Surrogate-model predictions for real and hypothetical materials

ML-DFT-r2SCAN gives tetragonal La$_{2}$ZrSe$_{5}$ (space group I4/m) a bulk modulus −V(∂P/∂V) of 68 GPa.
ML-DFT-r2SCAN predicts that orthorhombic Ti$_{2}$SiC (space group Cmcm) has a bulk modulus −V(∂P/∂V) of 185 GPa.
ML-DFT-r2SCAN gives orthorhombic Pb$_{2}$TiO$_{4}$ (space group Pbam) a bulk modulus −V(∂P/∂V) of 49 GPa.
ML-DFT-r2SCAN predicts that monoclinic SrMg$_{3}$Zn (space group P2$_{1}$/m) has a bulk modulus −V(∂P/∂V) of 32 GPa.
ML-DFT-r2SCAN gives tetragonal TaNbNi$_{2}$ (space group P4/mmm) a bulk modulus −V(∂P/∂V) of 217 GPa.
ML-DFT-r2SCAN predicts that trigonal Pd$_{3}$SbAs (space group P-31m) has a bulk modulus −V(∂P/∂V) of 122 GPa.
ML-r²SCAN+rVV10 predicts that tetragonal Be$_{2}$Rh$_{7}$Cl$_{6}$ (space group P4$_{2}$/n) has a bulk modulus −V(∂P/∂V) of 40 GPa.
ML-DFT-r2SCAN predicts that triclinic C$_{4}$H$_{12}$BrN (space group P-1) has a bulk modulus −V(∂P/∂V) of 11 GPa.
ML-r²SCAN+rVV10 gives Ca5As2O2 (space group Ima2) a bulk modulus −V(∂P/∂V) of 56 GPa.
ML-r²SCAN+U gives monoclinic Ni$_{3}$TeO$_{8}$ (space group P2) a bulk modulus −V(∂P/∂V) of 170 GPa.
ML-DFT-r2SCAN predicts that tetragonal SbSn$_{2}$ (space group I4/mcm) has a bulk modulus −V(∂P/∂V) of 52 GPa.
ML-r²SCAN+rVV10 predicts that MgSnSe (space group Cmme) has a bulk modulus −V(∂P/∂V) of 45 GPa.